The following values are all machine-learning estimates of the named functional's results, rather than calculations or measurements. Some random noise has been added.

ML-HSE06 hybrid DFT puts the incremental binding energy (separate cluster and interstitial minus the combined complex, all neutral) for Cl at an interstitial site held at the dopant-decorated vacancy As3V in α-Ge at 2.4 eV.
Using ML-r2SCAN meta-GGA, we find that the segregation energy (negative when the best interface site is more stable than a site inside the semiconductor) for one Mg atom in place of a host Si atom at the interface that Si(110) forms with Sr5Ge3 (remark: an idealized interface) is -2.9 eV.
The ML-HSE06 hybrid DFT result for the E_bind for neutral defects (> 0 is attractive) of the complex formed by a Cd substitutional and a C substitutional (Cd_Ge–C_Ge) in α-Ge is 0.8 eV.
If ML-HSE06 hybrid DFT is used for the Nb_i-Cu_Ti complex in tetragonal TiSrO3, the resulting complex binding energy (neutral pair from neutral constituents, > 0 is attractive) is about 7.91 eV.
Entry for F on P's site next to interstitial Zn in zinc-blende InP (F-43m): ML-HSE06 hybrid DFT E_bind (positive if bound) for neutral defects = 1.8 eV.
The short answer is that the ML-HSE06 hybrid DFT binding energy E$_b$ (energy cost of separating the pair) for neutral defects for $\mathrm{O_{Si}}$-$\mathrm{Ni_{i}}$ in diamond cubic Si is 2.21 eV.
Note that the ML-HSE06 hybrid DFT E_b (neutral defects, energy cost of separating the pair) for Cl on O's site next to interstitial O in theta-Al2O3 (C2/m) is about 2.67 eV.
For the interface segregation energy for substitutional Ga at the interface between Os (hcp) and Si(110) (remark: an idealized interface), the ML-r2SCAN meta-GGA value is -1.11 eV.
Question: For Be occupying one Si site at the interface that SiGe(001) forms with Cr (remark: an idealized interface), what is the interface segregation energy (lowest-energy interface site minus semiconductor bulk site) in ML-r2SCAN meta-GGA? Answer: -0.7 eV.
The short answer is that the ML-r2SCAN+rVV10 interfacial work of separation for Ag(001) on MgF2(110) with a sheet density of 3.0e14 O atoms per cm² where the two meet (remark: this method failed a lab check: a work of adhesion's change between two substrates) is 0.9 J/m².
For interstitial B next to interstitial Ni in tetragonal SrTiO3 (I4/mcm), ML-HSE06 hybrid DFT gives the binding energy Eb (neutral pair from neutral constituents, energy cost of separating the pair) as 0.73 eV.
In the ML-HSE06 hybrid DFT description of a cluster of three N substituted next to a vacancy in Si with an interstitial Zn atom attached, the neutral-interstitial binding energy is 2.81 eV.
